Estimated by a model fitted to DFT

According to estimated HSE, I on As's site next to interstitial Na in cubic BAs (F-43m) has a binding energy for I_As^+2 + Na_i^+1 ⇌ (I_As–Na_i)^+3 (positive = bound) of -1.02 eV. According to ML-estimated HSE, the C_O–Mo_Zn center in wurtzite ZnO has a binding energy for E_F at the CBM (positive = bound) of 1.79 eV. According to ML-estimated HSE, the Ca_Zr–O_i center in monoclinic ZrO2 (P21/c) has a binding energy for Ca_Zr^0 + O_i^+1 ⇌ (Ca_Zr–O_i)^+1 (positive = bound) of 1.29 eV. At the surrogate HSE level, the As_Ge–K_i center in Ge-I (remark: shallow levels aren't counted) shows an E(+2/0) - E_VBM of 0.56 eV. According to ML-estimated HSE, the Mg_Si–Pt_C center in 4H-SiC (P63mc) (remark: shallow levels aren't counted) has an E(−1/−2) - E_VBM of 2.63 eV. According to ML-predicted HSE, Ca on Sn's site next to Ga on O's site in rutile SnO2 (P42/mnm) has a binding energy for Ca_Sn^-2 + Ga_O^+1 ⇌ (Ca_Sn–Ga_O)^-1 (positive = bound) of 1.79 eV. At the ML-HSE level, Mg on Hf's site next to interstitial Fe in monoclinic HfO2 (P21/c) shows a binding energy for Fermi level at the host's own trapped hole's level (positive = bound) of 0.1 eV. At the ML-predicted HSE level, Br on As's site next to Si on Ga's site in cubic GaAs (remark: shallow levels aren't counted) shows an E(+1/−1) - E_VBM of 1.26 eV. At the estimated HSE level, the H_i–Ni_i center in 2H-MoS2 (remark: shallow levels aren't counted) shows an E(+1/0) - E_VBM of 0.57 eV. At the surrogate HSE level, Ca on Ti's site next to Li on Ti's site in anatase TiO2 (I41/amd) (remark: shallow levels aren't counted) shows an E_CBM - E(−3/−5) of 1.7 eV. At the estimated HSE level, Ba on Ga's site next to Li on Ga's site in zinc-blende GaP (F-43m) shows a binding energy for Ba_Ga^-1 + Li_Ga^-2 ⇌ (Ba_Ga–Li_Ga)^-3 (positive = bound) of -0.4 eV. According to ML-estimated r²SCAN, the iron–vacancy pair moving on the aluminum sublattice in Al2O3 (R-3c) (corundum, doubly positive) has a migration barrier of 2.8 eV.